Estimated by a model fitted to DFT

* V(100) covered by V3Ge(100): ML-estimated r2SCAN+rVV10 interfacial work of separation 4.54 J m-2
* ScNiSb(110) covered by Pb(110): ML-estimated r2SCAN+rVV10 (remark: this method failed a lab check: work of separation) interfacial work of separation 1.37 J m-2
* Pb(100) covered by Nb4AlC3(0001): ML-estimated r2SCAN+rVV10 interfacial work of separation 2.34 J m-2
* Nb2GaC(10-10) covered by MnGa(001): ML-estimated r2SCAN+rVV10 interfacial work of separation 2.77 J m-2
* Ti2Se(100) covered by TiAlN2(001) [rock salt (100)]: ML-estimated r2SCAN+rVV10 interfacial work of separation 2.21 J m-2
* Ba3SnO(111) covered by HfTe2(0001): ML-estimated r2SCAN+rVV10 interfacial work of separation 1.2 J m-2
* NiSi2(110) covered by Nb6C5(110): ML-estimated r2SCAN+rVV10 interfacial work of separation 2.76 J m-2
* Ibam Ti6Ge5(010) on Fm-3m Ag(111): ML-estimated r2SCAN+rVV10 interfacial work of separation 2.1 J m-2
* Ge(111) covered by NdOCl(001): ML-estimated r2SCAN+rVV10 interfacial work of separation 0.38 J m-2
* Hf3Ge2(100) covered by NbSb2(10-1): ML-estimated r2SCAN+rVV10 interfacial work of separation 2.05 J m-2
* VIr3(100) covered by ScB12(100): ML-estimated r2SCAN+rVV10 interfacial work of separation 6.01 J m-2
* BeSiN2(010) covered by MoP2(010): ML-estimated r2SCAN+rVV10 (remark: this method failed a lab check: work of separation) interfacial work of separation 1.58 J m-2
* BaGeF6(11-20) covered by ScAl3(110): ML-estimated r2SCAN+rVV10 (remark: this method failed a lab check: work of separation) interfacial work of separation 0.59 J m-2
* ZrSi2(021) covered by Zr5Al3C(10-10): ML-estimated r2SCAN+rVV10 interfacial work of separation 3.02 J m-2
* ErSb(100) covered by NiMnSb(100): ML-estimated r2SCAN+rVV10 interfacial work of separation 2.58 J m-2
* Be(0001) covered by Cu2GeTe3(010): ML-estimated r2SCAN+rVV10 interfacial work of separation 0.96 J m-2
* Mo2C(010) covered by ZrNi3(10-11): ML-estimated r2SCAN+rVV10 interfacial work of separation 4.85 J m-2
* I4/mcm Ta2B(101) on Fm-3m NaI(110): ML-estimated r2SCAN+rVV10 (remark: this method failed a lab check: work of separation) interfacial work of separation 0.85 J m-2
* MgNb2O6(010) covered by NiAs(10-10): ML-estimated r2SCAN+rVV10 (remark: this method failed a lab check: work of separation) interfacial work of separation 0.47 J m-2
* C2/m Ga4GeO8(001) on I-4 Cu2ZnGeTe4(100): ML-estimated r2SCAN+rVV10 interfacial work of separation 0.37 J m-2
* Pnma SrHfO3(010) on Pm-3m SrTiO3(110): ML-estimated r2SCAN+rVV10 interfacial work of separation 1.61 J m-2
* Al(111) bonded to sinoite-type Si2N2O(010): ML-estimated r2SCAN+rVV10 (remark: this method failed its lab check) interfacial work of separation 1.91 J m-2
* Ba2CaWO6(110) covered by Ba2PdF6(100): ML-estimated r2SCAN+rVV10 interfacial work of separation 1.34 J m-2
* CuScS2(11-20) covered by MnBi(10-10): ML-estimated r2SCAN+rVV10 (remark: this method failed a lab check: work of separation) interfacial work of separation 0.68 J m-2